Estimated by a model fitted to DFT

| formula | system | method | binding energy (Fe_Si′ + V_N^× ⇌ (Fe_Si–V_N)′, > 0 is attractive) [eV] |
|---|---|---|---|
| β-Si3N4 | complex formed by a substitutional Fe impurity at the Si site and a N monovacancy | estimated HSE06 | 2.55 |